Estimates for ideal, clean interfaces

- W(110) on N-ended Ti3AlN(111) (antiperovskite structure): estimated r2SCAN+rVV10 (remark: this method has passed no lab check, and failed one on pairs that react) interfacial work of separation 4.79 J m⁻²
- BaAu2O4(100) (I41/a) grown on AlGaN2(010) (Pmc21) [wurtzite (10-10)]: estimated r2SCAN+rVV10 interfacial work of separation 2.04 J m⁻²
- Hf(10-11) (P63/mmc) grown on Bi2Te3(0001) (R-3m): estimated r2SCAN+rVV10 (remark: this method failed a lab check: work of separation) interfacial work of separation 2.1 J m⁻²
- Pt2B(0001) (P63/mmc) grown on Na3P(10-10) (P63/mmc): estimated r2SCAN+rVV10 (remark: this method failed a lab check: work of separation) interfacial work of separation 1.11 J m⁻²
- Ru2B3(10-12) (P63/mmc) grown on IrSi(011) (Pnma): estimated r2SCAN+rVV10 interfacial work of separation 3.63 J m⁻²
- Sn(100) (I41/amd) grown on GaSe(0001) (P-6m2): estimated r2SCAN+rVV10 (remark: this method failed a lab check: work of separation) interfacial work of separation 0.31 J m⁻²
- Ta2B(001) (I4/mcm) grown on ZnP2(001) (P43212): estimated r2SCAN+rVV10 (remark: this method failed a lab check: work of separation) interfacial work of separation 2.33 J m⁻²
- SrAg5(10-10) (P6/mmm) grown on HfN(100) (Fm-3m): estimated r2SCAN+rVV10 interfacial work of separation 1.66 J m⁻²
- Si-terminated RuSi(111) covered by V(110): estimated r2SCAN+rVV10 (remark: this method has passed no lab check, and failed one on pairs that react) interfacial work of separation 4.5 J m⁻²
- Fm-3m TiC(100) on Pnma NiSi(111): estimated r2SCAN+rVV10 interfacial work of separation 2.74 J m⁻²
- R-3c Cr2O3(0001) on Pnma TlAgTe(001): estimated r2SCAN+rVV10 interfacial work of separation 1.15 J m⁻²
- Cr5B3(101) (I4/mcm) grown on Pd(100) (Fm-3m): estimated r2SCAN+rVV10 interfacial work of separation 4.95 J m⁻²
- La2O2Se(0001) (P-3m1) grown on AuBr(001) (P42/ncm): estimated r2SCAN+rVV10 interfacial work of separation 0.26 J m⁻²
- RhSi(001) covered by Pt(001): estimated r2SCAN+rVV10 (remark: this method has passed no lab check, and failed one on pairs that react) interfacial work of separation 3.75 J m⁻²
- Fm-3m TaC(100) on Pnma SrSnO3(001): estimated r2SCAN+rVV10 (remark: this method failed a lab check: work of separation) interfacial work of separation 2.16 J m⁻²
- Nb3Al2C(110) (P4132) grown on SmRh(110) (Pm-3m): estimated r2SCAN+rVV10 interfacial work of separation 3.17 J m⁻²